monoclinic CrVF₈ in P2, No. 3 by ML-r²SCAN+U (remark: without LO-TO splitting) => top optical phonon 755 cm-1